formula & symmetry & case & method & remark & result \\
\hline
junction between Sr₀.₅Pb₀.₅HfO₃ and K₀.₅Na₀.₅TaO₃ grown on Ba₀.₅Pb₀.₅TiO₃(001) & - & - & an ML model of a dielectric-dependent hybrid + spin-orbit coupling & this method failed a lab check & conduction band offset E_c(second layer) − E_c(first layer) -1.05 eV \\
Sc₂O₂S(0001) [P6₃/mmc] contacted by NiSb(0001) [P6₃/mmc] & - & - & ML-r2SCAN+rVV10 with HSE06 band edges & this method failed a lab check & barrier height Φ_Bn 0.99 eV \\
SnLi₃As₁₁S & Pbca & - & ML-r2SCAN+rVV10 & - & r2SCAN-BTE orientationally averaged lattice thermal conductivity at 300 K in the isotopically pure limit 1.16 W/mK \\
rubidium indium aluminum oxide (Rb₂InAlO₄) & P3̄m1 & - & ML-DFT-r2SCAN & - & m_e* 0.40 m0 \\
LiC(011) [Immm]/Rh₂O₃(100) [Pbcn] interface, coincidence cell 2 & - & - & ML-r2SCAN+rVV10 with HSE06 band edges & - & valence band offset E_v(film) − E_v(substrate) -1.91 eV \\
junction between InAlP (In fraction 0.0625) and InGaAs (In fraction 0.25) grown on Al₀.₈₁₂₅Ga₀.₁₈₇₅P(001) & - & - & ML-HSE06 + spin-orbit coupling & this method failed a lab check & conduction band offset E_c(second layer) − E_c(first layer) 0.17 eV \\
sodium lithium titanium oxide (Na₂Li₂TiO₄) & P1̄ & temperature: 300 & ML-DFT-r2SCAN & - & r2SCAN-BTE orientationally averaged lattice thermal conductivity at 300 K in the isotopically pure limit 3.4 W/mK \\
junction between In₀.₃₇₅Al₀.₆₂₅As₀.₆₂₅P₀.₃₇₅ and AlGaAs (Al fraction 0.8125) grown on In₀.₃₁₂₅Al₀.₆₈₇₅P(110) & - & - & ML-HSE06 + spin-orbit coupling & this method failed a lab check & conduction band offset E_c(second layer) − E_c(first layer) 0.10 eV \\